At the ML-r2SCAN with HSE06 band edges level, interstitial O (O(i)) in alpha-Mn2GeO4 (remark: further charges may be stable) shows a (+1/0) CTL above the VBM of 0.64 eV.
According to ML-r2SCAN with HSE06 band edges, interstitial Nb in Ca2Nb2O7 (space group C2/m) (remark: further charges may be stable) has a (+1/0) CTL above the VBM of 4.25 eV.